Surrogate-model predictions

Hf2Ge(101) on a LaMg3(100) substrate was studied in ML-predicted r2SCAN+rVV10, where its work of separation equals 2.16 J/m².